{"compound": "a-TeO2–Al2O3–HfO2 (79.1 mol% TeO2, 9.9 mol% Al2O3, 11 mol% HfO2)", "method": "ML-r2SCAN+rVV10", "remark": "a learned potential made the glass", "ΔE_f [eV atom⁻¹]": -1.67}
{"compound": "a-Zn61Sb13Te21S5 (at.%)", "method": "ML-r2SCAN+rVV10", "remark": "a learned potential made the glass", "ΔE_f [eV atom⁻¹]": -0.21}
{"compound": "amorphous Ge37Te57Se6", "method": "ML-r2SCAN+rVV10", "remark": "a learned potential made the glass", "ΔE_f [eV atom⁻¹]": 0.04}
{"compound": "a-As51Te11Se38 (at.%)", "method": "ML-r2SCAN+rVV10", "remark": "a learned potential made the glass", "ΔE_f [eV atom⁻¹]": 0.03}
{"compound": "a-Si0.76B0.24O1.39N0.33", "method": "ML-r2SCAN+rVV10", "remark": "a learned potential made the glass", "ΔE_f [eV atom⁻¹]": -2.44}
{"compound": "a-As34Te21S45 (at.%)", "method": "ML-r2SCAN+rVV10", "remark": "a learned potential made the glass", "ΔE_f [eV atom⁻¹]": 0.00}
{"compound": "a-Ge14Te42S44 (at.%)", "method": "ML-r2SCAN+rVV10", "remark": "a learned potential made the glass", "ΔE_f [eV atom⁻¹]": -0.05}
{"compound": "a-SnO2–SrO–In2O3 (58.6 mol% SnO2, 36.6 mol% SrO, 4.7 mol% In2O3)", "method": "ML-r2SCAN+rVV10", "remark": "a learned potential made the glass", "ΔE_f [eV atom⁻¹]": -2.17}